Q: What does ML-r2SCAN give for ZrTc12Al3 in No. 123?
A: The estimated band gap is 0.0 eV.